copper germanium sulphide (Cu₂GeS₃) [Cc], interstitial H atom, in the growth that favours it most by ML-r2SCAN with HSE06 band edges (remark: further charges may be stable) => formation energy with Fermi level in mid gap 1.68 eV
CuGeLa₃Se₇ [P6₃], interstitial Fe atom, in the growth that favours it most by ML-r2SCAN+rVV10 with HSE06 band edges (remark: further charges may be stable) => formation energy with Fermi level in mid gap 1.74 eV
Sb4Ge3O12 [I-43d], Ge on Sb's site, in the growth that favours it most by ML-r2SCAN with HSE06 band edges (remark: further charges may be stable) => formation energy with Fermi level in mid gap 1.60 eV
NaZnP [P63/mmc], interstitial H, in the growth that favours it most by ML-r2SCAN+rVV10 with HSE06 band edges (remark: further charges may be stable) => formation energy with Fermi level in mid gap 1.59 eV
O₆ThZr₂ [P3̄1m], Nb-for-Th substitution, in the growth that favours it most by ML-r2SCAN with HSE06 band edges (remark: further charges may be stable) => formation energy with Fermi level in mid gap 0.78 eV
CdRbSe₃Y [P2₁/c], Y antisite on the Cd site, in the growth that favours it most by ML-r2SCAN+rVV10 with HSE06 band edges (remark: further charges may be stable) => formation energy with Fermi level in mid gap 0.98 eV
CaGeO₅V [C2/c], N-for-O substitution, in the growth that favours it most by ML-r2SCAN with HSE06 band edges (remark: further charges may be stable) => formation energy with Fermi level in mid gap 2.55 eV
NiS₃Zn₂ [Cc], Zn vacancy, in the growth that favours it most by ML-r2SCAN+rVV10 with HSE06 band edges (remark: further charges may be stable) => formation energy with Fermi level in mid gap 1.19 eV
Ge₇SnTe₈ [R3m], Al-for-Ge substitution, in the growth that favours it most by ML-r2SCAN+rVV10 with HSE06 band edges (remark: further charges may be stable) => formation energy with Fermi level in mid gap 0.92 eV
sodium metatantalate (NaTaO₃) [C2/m], O vacancy, in the growth that favours it most by ML-r2SCAN with HSE06 band edges (remark: further charges may be stable) => formation energy with Fermi level in mid gap -0.79 eV
IrO₆Y₃ [R3̄], Co-for-Ir substitution by an ML model of the study of a defect (r2SCAN, against HSE06's band edges, with one trapped carrier's self-interaction removed) (remark: further charges may be stable) => defect's formation energy in mid-gap, under the growth that favours it -1.30 eV
CdInAsS [R3m], F on S's site, in the growth that favours it most by ML-r2SCAN+rVV10 with HSE06 band edges (remark: further charges may be stable) => formation energy with Fermi level in mid gap 0.81 eV